Estimated by a model fitted to DFT

Zr on Sc's site next to interstitial Co in cubic Sc2O3 in Ia-3 was studied in ML-hybrid DFT (HSE06), where its association energy for (Zr_Sc-Co_i)^{••} formed from Zr_Sc^{•} + Co_i^{•} (isolated defects minus complex) equals -0.17 eV.

Within ML-hybrid DFT (HSE06), interstitial C next to interstitial Cl in diamond cubic Si in Fd-3m is found to have an association energy for (C_i-Cl_i)^{•} formed from C_i^{×} + Cl_i^{•} (isolated defects minus complex) of 1.6 eV.

The complex formed by a substitutional Sc impurity at the Si site and a substitutional Sb impurity at the C site in 4H-SiC was studied in estimated hybrid DFT (HSE06), where its association energy for (Sb_C-Sc_Si)^{×} formed from Sb_C^{•} + Sc_Si′ (isolated defects minus complex) equals 0.64 eV.

The complex formed by the H interstitial and a substitutional Lu impurity at the Sn site in tetragonal rutile SnO2 was studied in ML-estimated hybrid DFT (HSE06), where its association energy for neutral defects (isolated defects minus complex) equals 2.94 eV.

Within estimated hybrid DFT (HSE06), the complex formed by a vacant O site and a substitutional Mg impurity at the Zr site in zircon (ZrSiO4) is found to have an association energy for (Mg_Zr-Va_O)′′ formed from Mg_Zr′′ + Va_O^{×} (isolated defects minus complex) of 0.19 eV.

The complex formed by a substitutional Ta impurity at the Cu site and a substitutional Na impurity at the Cu site in Cu2O in Pn-3m, #224 was studied in ML-estimated hybrid DFT (HSE06), where its association energy for (Na_Cu-Ta_Cu)^{•} formed from Na_Cu^{×} + Ta_Cu^{•} (isolated defects minus complex) equals 0.23 eV.

The complex formed by a substitutional Nb impurity at the Hf site and a substitutional Mg impurity at the Hf site in polar orthorhombic HfO2 in Pca21, #29 was studied in surrogate hybrid DFT (HSE06), where its association energy for EF at the CBM (isolated defects minus complex) equals -1.04 eV.

Al on Ga's site next to P on Ga's site in β-Ga2O3 in C2/m was studied in ML-hybrid DFT (HSE06), where its association energy for (Al_Ga-P_Ga)^{••} formed from Al_Ga^{×} + P_Ga^{••} (isolated defects minus complex) equals 0.03 eV.